ML-r²SCAN gives Fe and Sn on each other's sites in Fe3Sn [P63/mmc] (charge: 0) an antisite pair formation energy (nearby sites) of 1.9 eV. ML-r²SCAN+rVV10 gives In and Cr on each other's sites in In3CrTe4 [Pm-3m] (charge: 0) an antisite pair formation energy (nearby sites) of 0.4 eV. ML-r²SCAN predicts that Al and Ga on each other's sites in YGaAl3 [I4mm] (charge: 0) has an antisite pair formation energy (nearby sites) of 0.3 eV. ML-r²SCAN predicts that the Ni_Sb + Sb_Ni antisite pair in SrNi4Sb2 (strontium nickel antimonide) [I4/mcm, #140] (charge: 0) has an antisite pair formation energy (nearby sites) of 2.4 eV. ML-r²SCAN predicts that the Zr_Au + Au_Zr antisite pair in HfZrPt7Au intermetallic [Amm2, #38] (charge: 0) has an antisite pair formation energy (nearby sites) of 0.9 eV. ML-r²SCAN predicts that B and Si on each other's sites in Sc2Rh5SiB2 [P4/mbm] (charge: 0) has an antisite pair formation energy (nearby sites) of 2.1 eV. ML-r²SCAN predicts that the Ti_Zn + Zn_Ti antisite pair in TiZn12 intermetallic [I4/mmm, #139] (charge: 0) has an antisite pair formation energy (nearby sites) of 1.8 eV. ML-r²SCAN gives Sr and Nb on each other's sites in Sr5Nb4O15 [P-3m1] (charge: 0) an antisite pair formation energy (nearby sites) of 3.4 eV. ML-r²SCAN gives the Rh_Si + Si_Rh antisite pair in YRh4Si2 (yttrium rhodium silicide) [Pnnm, #58] (charge: 0) an antisite pair formation energy (nearby sites) of 2.6 eV. ML-r²SCAN predicts that V and Cr on each other's sites in V3CrSi4Ge2 [Pnma] (charge: 0) has an antisite pair formation energy (nearby sites) of 0.3 eV. ML-r²SCAN gives the Li_Np + Np_Li antisite pair in NaLiNpO4 (sodium lithium neptunium oxide) [Imma, #74] (charge: 0) an antisite pair formation energy (nearby sites) of 3.3 eV. ML-r²SCAN gives the Ni_La + La_Ni antisite pair in low-temperature orthorhombic NiLa2O4 (charge: 0) an antisite pair formation energy (nearby sites) of 4.1 eV.